# Approximate values from a learned model (not first-principles results)

Task: estimate the ML model of the study of a defect (r2SCAN, against HSE06's band edges) result for a substitutional chlorine impurity at the oxygen site (ClO) in tungstia (space group #62) (remark: further charges may be stable).
Answer: defect formation energy E_f (EF at midgap, most favorable chemical potentials) -0.01 eV

Task: estimate the ML-r2SCAN+rVV10 with HSE06 band edges result for hydrogen at an interstitial site (H(i)) in TiSnO3 (space group #11) (in the growth that favours it most) (remark: further charges may be stable).
Answer: ΔHf (EF = E_VBM + Eg/2) 1.10 eV

Q: What does an ML model of the study of a defect (r2SCAN, against HSE06's band edges) give for hydrogen at an interstitial site (H(i)) in BaSn3O4 (space group #190) (remark: further charges may be stable)?
A: The defect formation energy E_f (EF at midgap, most favorable chemical potentials) is 1.34 eV.

Q: What does an ML model of the study of a defect (r2SCAN+rVV10, against HSE06's band edges, with one trapped carrier's self-interaction removed) give for a substitutional germanium impurity at the strontium site (GeSr) in BaSr5Te6 (space group #12) (remark: further charges may be stable)?
A: The defect formation energy E_f (EF at midgap, most favorable chemical potentials) is 1.34 eV.

Q: What does an ML model of the study of a defect (r2SCAN+rVV10, against HSE06's band edges) give for hydrogen at an interstitial site (H(i)) in MgHg2Se3 (space group #44) (remark: further charges may be stable)?
A: The defect formation energy E_f (EF at midgap, most favorable chemical potentials) is 0.91 eV.

Task: estimate the ML-r2SCAN+rVV10 with HSE06 band edges result for a substitutional nitrogen impurity at the sulfur site (NS) in CsTmS2 (space group #166) (in the growth that favours it most) (remark: further charges may be stable).
Answer: ΔHf (EF = E_VBM + Eg/2) 1.83 eV

Task: estimate the ML-r2SCAN with HSE06 band edges result for a substitutional germanium impurity at the boron site (GeB) in boron nitride (space group #186) (in the growth that favours it most) (remark: further charges may be stable).
Answer: ΔHf (EF = E_VBM + Eg/2) 5.55 eV

Task: estimate the ML-r2SCAN with HSE06 band edges result for S on N's site in Ba6Bi2PN (space group P21/c) (in the growth that favours it most) (remark: further charges may be stable).
Answer: ΔHf (EF = E_VBM + Eg/2) 0.31 eV

Q: What does ML-r2SCAN with HSE06 band edges give for a substitutional nitrogen impurity at the oxygen site (NO) in TeSeO4 (space group #9) (in the growth that favours it most) (remark: further charges may be stable)?
A: The ΔHf (EF = E_VBM + Eg/2) is 3.00 eV.

Task: estimate the ML-r2SCAN with HSE06 band edges result for hydrogen at an interstitial site (H(i)) in triclinic magnesium pyrovanadate (in the growth that favours it most) (remark: further charges may be stable).
Answer: ΔHf (EF = E_VBM + Eg/2) -0.21 eV

Task: estimate the ML model of the study of a defect (r2SCAN, against HSE06's band edges) result for a substitutional arsenic impurity at the germanium site (AsGe) in magnesium metagermanate (space group #63) (remark: further charges may be stable).
Answer: defect formation energy E_f (EF at midgap, most favorable chemical potentials) 0.35 eV

Task: estimate the ML-r2SCAN with HSE06 band edges result for silver on the mercury site (AgHg) in AgHg2GaS4 (space group #121) (in the growth that favours it most) (remark: further charges may be stable).
Answer: ΔHf (EF = E_VBM + Eg/2) 0.40 eV

Q: What does ML-r2SCAN with HSE06 band edges give for a substitutional lanthanum impurity at the calcium site (LaCa) in orthorhombic perovskite calcium hafnium sulfide (in the growth that favours it most) (remark: further charges may be stable)?
A: The ΔHf (EF = E_VBM + Eg/2) is -0.95 eV.

Task: estimate the ML-r2SCAN+rVV10 with HSE06 band edges result for an arsenic vacancy defect (VAs) in Sr3Al2As4 (space group #15) (in the growth that favours it most) (remark: further charges may be stable).
Answer: ΔHf (EF = E_VBM + Eg/2) 1.74 eV

Q: What does ML-r2SCAN with HSE06 band edges give for Sb on Ge's site in Ge7Si25 (space group P1) (in the growth that favours it most) (remark: further charges may be stable)?
A: The ΔHf (EF = E_VBM + Eg/2) is 0.66 eV.

Q: What does ML-r2SCAN with HSE06 band edges give for Au on Si's site in Zn2SiO4 (space group Pnma) (in the growth that favours it most) (remark: further charges may be stable)?
A: The ΔHf (EF = E_VBM + Eg/2) is 5.12 eV.